| Compound | Symmetry | Theory | Effective mass of holes [m_0] |
|---|---|---|---|
| double perovskite La2MnNiO6 | P2_1/c | ML-r2SCAN+U | 1.06 |
| Al3TbCl12 | P3_112 | ML-r2SCAN+rVV10 | 22.8 |
| VTiBa3AsO8 | C2/c | ML-r2SCAN+U | 6.1 |
| KNaAu2I12 | P-1 | ML-r2SCAN+rVV10 | 1.50 |
| AlLaSr2Se5 | Cmc2_1 | ML-r²SCAN | 1.28 |
| InPt4Cs5 | I-4 | ML-r²SCAN | 3.7 |
| Ag4KF7 | Cm | ML-r²SCAN | 7.7 |
| Fe2As3P | I-4 | ML-r²SCAN | 2.22 |
| C9H12LiNO3 | P-1 | ML-r2SCAN+rVV10 | 10.7 |
| Ba3FeV2O9 | C2 | ML-r2SCAN+U | 13.5 |
| Ag3PF8 | P-4 | ML-r2SCAN+rVV10 | 7.4 |
| ZnBi2O4 | P2_1/c | ML-r²SCAN | 2.95 |
| O26H38N2 | P-1 | ML-r2SCAN+rVV10 | 33 |
| Al2InZnAsSe4 | C2 | ML-r2SCAN+rVV10 | 0.85 |
| AgSr4F10 | R-3m | ML-r²SCAN | 5.2 |
| BiCuNa2O4 | P2/m | ML-r2SCAN+U | 2.62 |
| Cs2Ru3O19P5 | P-6 | ML-r2SCAN+U | 6.6 |
| B4H7NO2Sn | P-1 | ML-r2SCAN+rVV10 | 2.99 |
| Rb3DyI4Br2 | C2 | ML-r2SCAN+rVV10 | 2.54 |
| ScAgBaSe3 | Fmmm | ML-r2SCAN+rVV10 | 0.53 |
| C14H14Cl2N4O4 | P2_1/c | ML-r2SCAN+rVV10 | 6.7 |
| C2Nb2O7 | C2/m | ML-r2SCAN+U | 2.50 |
| Li2CeSrBr8 | P-1 | ML-r2SCAN+rVV10 | 3.9 |
| K4AgReO6 | C2/m | ML-r²SCAN | 6.0 |